{"compound": "Fm-3m NdSe(100) on I4/mcm CsN3(101)", "method": "ML-r2SCAN+rVV10 with HSE06 band edges", "remark": "this method failed a lab check; 4f levels left out", "n-SBH [eV]": 0.71}
{"compound": "SrMg(100) [Pm-3m]/AgCd2GaS4(100) [Pmn21] Schottky contact", "method": "ML-r2SCAN+rVV10 with HSE06 band edges", "remark": "this method failed a lab check", "n-SBH [eV]": 0.03}